Values estimated by a neural network for materials that may not exist

crystal  symmetry  functional  plasma frequency [eV]
Al₃Au₃Pd₅Pt₄₃  Amm2  ML-DFT-r2SCAN  4.17
Ag₂BCa₈  Cm  ML-DFT-r2SCAN  2.16
Ag₄CrPd₅  P-1  ML-DFT-r2SCAN  3.59
YPd2  I4/mmm  ML-DFT-r2SCAN  4.92